Estimates, from a fitted model

Columns: ML-estimated band gap [eV]; ML-estimated bulk modulus [GPa]; ML-estimated volume per atom [Å³]; ML-estimated Young's modulus [GPa]; ML-estimated Debye temperature [K]
Mn2Zr3La3AsSe11: 0.99, 62, 24.7, 71, 229
Ag2Al2Li4Cs2F15: 4.51, 51, 13.20, 64, 323
Sn2NaN3: 1.82, 110, 13.58, 172, 440
P-3m1 SeI: 1.68, 10, 35.5, 16.9, 118
Sr3Ag2Fe0.76Co1.24O5S2: 1.27, 90, 15.54, 102, 302
CuZnSr2O6: 1.55, 120, 12.21, 99, 369
scandium(III) selenide (Sc2Se3) (Pbcn): 1.49, 58, 23.7, 83, 299
KGdCdTe3: 1.99, 22, 34.4, 31.2, 150
ZnAg2GeS4: 2.54, 62, 21.4, 56, 254
Ca3.19Nd0.81Bi3: 0.28, 41, 31.9, 60, 195
Sr1.92Ba0.08SbN3: 1.92, 80, 17.44, 109, 351
Al0.19Ga0.81As: 1.66, 75, 22.6, 110, 345
Nb3Sr2KO10: 3.36, 100, 14.22, 148, 436
Al2Ag2GeSe6: 2.25, 40, 24.2, 47.9, 210
Fd-3m Fe2Si0.9C0.1O4: 2.86, 180, 10.19, 165, 556
terbium(III) selenide (Tb2Se3): 1.77, 75, 24.7, 86, 239
Tl2NiC2O6: 3.38, 53, 13.82, 55, 256
BiI2.82Br0.18: 1.79, 12, 42.2, 18.4, 107
CoSiTe3: 0.49, 37, 25.7, 47.9, 206
TeF6C2I2: 3.02, 9, 21.8, 11.9, 135
P-6m2 WSe0.89S1.11: 1.88, 55, 18.89, 96, 249
Cd3As1.9Au0.1: 0.42, 57, 25.1, 52, 184
CuHgPO3: 2.41, 56, 14.15, 64, 263
OsBiSe: 0.29, 120, 20.9, 185, 284